Estimates for ideal, clean interfaces

Compound & Theory & Remark & Work of separation [J/m²] \\
\hline
Pm-3m ThTe(110) on P-3m1 Mg3Sb2(0001) & ML-r2SCAN+rVV10 & this method failed a lab check: work of separation & 1.24 \\
Ru(0001) on Ca-ended CaTiO3(010) (orthorhombic perovskite structure) & ML-r2SCAN+rVV10 & this method failed a lab check: a work of adhesion's change between two substrates & 1.11 \\
rhombohedral RbLaO2(10-14)/TiO2(112) [I41/amd] stack & ML-r2SCAN+rVV10 & - & 0.68 \\
Fm-3m HgF2(111) on Pnnm Bi2O2S(021) & ML-r2SCAN+rVV10 & - & 0.95 \\
I-4 Zr3Te(100) on Fm-3m Pt(100) & ML-r2SCAN+rVV10 & - & 4.79 \\
P2/c Lu2WO6(100) on R-3 ZnSnF6(01-12) & ML-r2SCAN+rVV10 & - & 1.09 \\
hexagonal PtSn(10-11)/orthorhombic PtSi(100) stack & ML-r2SCAN+rVV10 & - & 2.59 \\
trigonal MgBr2(0001)/rhombohedral ZnSnF6(01-12) stack & ML-r2SCAN+rVV10 & - & 0.18 \\
I41/amd Sn(101) on F-43m ScNiSb(110) & ML-r2SCAN+rVV10 & this method failed a lab check: work of separation & 1.54 \\
P63/mmc Ti2AlN(0001) on P6/mmm YbSi2(11-20) & ML-r2SCAN+rVV10 & - & 3.2 \\
V(110) bonded to TiB(101) & ML-r2SCAN+rVV10 & this method has passed no lab check, and failed one on pairs that react & 5.06 \\
trigonal MgBr2(0001)/rhombohedral KBrO3(11-20) stack & ML-r2SCAN+rVV10 & - & 0.18 \\
hexagonal Nb3S4(10-10)/cubic TbMg(110) stack & ML-r2SCAN+rVV10 & - & 2.16 \\
cubic CoSi2(110)/orthorhombic CaTiO3(010) stack & ML-r2SCAN+rVV10 & this method failed a lab check: work of separation & 1.3 \\
Pnma Pt2Ge3(100) on Cmcm HfTe5(010) & ML-r2SCAN+rVV10 & - & 0.77 \\
Pm-3m VIr3(111) on P6/mmm TiB2(0001) & ML-r2SCAN+rVV10 & - & 6.37 \\
AgMg(110) bonded to LaOCl(001) & ML-r2SCAN+rVV10 & this method failed a lab check: a work of adhesion's change between two substrates & 0.34 \\
cubic AuZn(111)/cubic HfIr3(100) stack & ML-r2SCAN+rVV10 & - & 3.86 \\
orthorhombic BiGaO3(100)/orthorhombic ZrO2(100) stack & ML-r2SCAN+rVV10 & - & 2.06 \\
P-3m1 CaO2H2(0001) on I4/mmm La2O2Te(101) & ML-r2SCAN+rVV10 & - & 0.72 \\
tetragonal Fe2B(211)/W(110) [Im-3m] stack & ML-r2SCAN+rVV10 & - & 5.18 \\
Pm-3m PdCu3(110) on Fm-3m Cs2TeBr6(100) & ML-r2SCAN+rVV10 & this method failed a lab check: work of separation & 0.41 \\
rhombohedral Pd20Te7(01-12)/cubic YSe(100) stack & ML-r2SCAN+rVV10 & - & 2.14 \\
orthorhombic Ir2Si(001)/monoclinic As2Te3(100) stack & ML-r2SCAN+rVV10 & this method failed a lab check: work of separation & 1.58 \\
tetragonal TiGa3(001)/cubic ScB12(100) stack & ML-r2SCAN+rVV10 & - & 3.78 \\
Fm-3m NbN(100) on P63mc PbI2(0001) [4H polytype] & ML-r2SCAN+rVV10 & this method failed a lab check: work of separation & 0.44 \\
orthorhombic Ti9Se2(010)/cubic SrF2(111) stack & ML-r2SCAN+rVV10 & this method failed a lab check: work of separation & 0.67 \\
P213 RuSi(110) on Fm-3m Li2Te(110) & ML-r2SCAN+rVV10 & - & 1.15 \\
Fm-3m TaN(100) on Cmcm TiSi2(001) & ML-r2SCAN+rVV10 & - & 2.27 \\
Ni(111) on ZrSi(111) (FeB structure) & ML-r2SCAN+rVV10 & this method has passed no lab check, and failed one on pairs that react & 3.78 \\
Fm-3m Co(100) on Fm-3m AcH2(111) & ML-r2SCAN+rVV10 & - & 2.18 \\
rhombohedral KErS2(10-14)/orthorhombic Ag5SbS4(010) stack & ML-r2SCAN+rVV10 & - & 0.57 \\